# ML estimates for known or invented materials (not first-principles results)

Calculations on rhombohedral Mg₇GaSnPt₁₁ (R3̄m) with ML-r²SCAN yield a plasma energy ħω_p of 4.97 eV.

Calculations on monoclinic Mg₃VO₄ (P2/c) with ML-HSE yield a predicted VBM–CBM gap of 3.43 eV.

Calculations on F substituting for O in tetragonal LuTaO₄ (I4₁/a) (defect formation energy minimized over growth conditions) with ML-r2SCAN with HSE06 band edges (remark: further charges may be stable) yield a formation energy with the Fermi level at midgap of -0.40 eV.

With ML-r²SCAN, we obtain for amorphous HfO₂ with an In₃Ru overlayer (remark: a learned potential made the glass; this method failed a lab check) an EWF of 3.92 eV.

Calculations on NaLi2GdBi2 (P21/c) with ML-HSE yield a predicted VBM–CBM gap of 0.56 eV.

Calculations on ZnS(001) with a NbNi₃ overlayer with ML-r²SCAN yield an interface energy per unit area of 1.13 J/m2.

With ML-HSE06 with spin-orbit coupling where it matters, over all directions, we obtain for triclinic Be₈Si₃Ag₇As₂P₇ (P1̄) a CBM effective mass of 0.34 m_e.

With ML-r2SCAN+rVV10, we obtain for a neutral O vacancy in PbBi2NiO6 (P21/c) (O-rich) an E_f of 1.69 eV.

Calculations on CuMnFeO4 (P-1) with ML-PBEsol+U yield a static dielectric constant κ of 20.3.

With ML-r2SCAN+D4, we obtain for rhombohedral Na₂Te₃ (R3̄m) a shear modulus of 11.6 GPa.

Calculations on Sr2Pd2Al (Fdd2) with ML-r²SCAN yield an E_form of -0.68 eV/atom.

Calculations on amorphous Al₀.₆Si₀.₄O₁.₁₉N₀.₃₄ with ML-HSE (remark: a learned potential made the glass) yield a predicted Eg (with band tails) of 4.48 eV.